Every entry in this file is a machine-learned estimate of what the listed functional would return, not a calculated or measured result. Some random noise has been added.

In this work, the dopant segregation energy (best interface site relative to the semiconductor interior, negative if the interface is preferred) for the W_i defect at the interface of NbCr₂ on Si(111) (remark: an idealized interface) at the surrogate r2SCAN level is about -2.52 eV.
With exchange and correlation described by surrogate HSE06, the E_bind (neutral pair from neutral constituents, energy released on pairing) for a substitutional C impurity at the Cu site adjacent to a substitutional Bi impurity at the O site in cuprite (red copper oxide) is 0.5 eV.
At the surrogate HSE06 level, the Eb for neutral pair from neutral constituents (> 0 is attractive) for a defect pair of the silver interstitial and a nickel-on-germanium substitution in zinc blende SiGe (F-43m, cubic, ordered alloy structure) is 1.86 eV.
Result for a single Pt interstitial at an interface site in the a-Y₀.₈Al₀.₂O₁.₅/Si(001) stack (remark: an idealized interface; a learned potential made the glass), surrogate r2SCAN level, bulk-to-interface segregation energy: about -1.2 eV.
